Estimates, from a fitted model

For each compound: ML-estimated band gap energy [eV]; ML-estimated Debye temperature Θ_D [K]; ML-estimated relative permittivity
Sn₀.₉Ge₀.₁Se: 0.8, 190, 40
Tl2CsGaP2: 0.9, 170, 19
Si(TeO₃)₂: 4.6, 330, 10
LaO0.02Se1.98: 1.1, 250, 21
Sr₆TlB₃N₈: 2.5, 310, 15
AuBiSeBr4: 1.8, 110, 15
Rb3TaO4: 4.7, 200, 7.6
LaPd₃O₄ (Pm-3n): 0.45, 370, 16